These calculated values have been blurred a little, so none is exact

| Formula | Symmetry | Case | Theory | Remark | Result |
|---|---|---|---|---|---|
| monoclinic HfO2 | - | S–Cu defect pair (S_O–Cu_i) | approximate HSE06 | S_O–Cu_i(+7) may not be converged; S_O–Cu_i(+6) may not be converged; the host may rearrange around S_O–Cu_i(+7); a level of S_O–Cu_i may be missing | (+7/+6) thermodynamic transition level above the valence band edge 0.54 eV |
| HfZrO4 | Pc | La on Hf's site next to Y on Hf's site, an ordered alloy | approximate HSE06 | the host may rearrange around La_Hf–Y_Hf(+1) | (+1/0) thermodynamic transition level above the valence band edge 0.58 eV |
| beta-Ga2O3 | C2/m | F on O's site next to Li on Ga's site | approximate HSE06 | - | (+2/+1) thermodynamic transition level above the valence band edge 0.8 eV |
| hexagonal La2O3 | P-3m1, No. 164 | O–O defect pair (O_i–O_i) | approximate HSE06 | - | (+2/0) thermodynamic transition level above the valence band edge 0.75 eV |
| 2H-WSe2 | - | Cl–vacancy defect pair (Cl_Se–V_W) | approximate HSE06 | at or just beyond a band edge in HSE06 | (+1/0) thermodynamic transition level above the valence band edge -0.06 eV |
| AlN | - | Ti–Y defect pair (Ti_Al–Y_Al) | approximate HSE06 | - | (0/-1) thermodynamic transition level above the valence band edge 5.06 eV |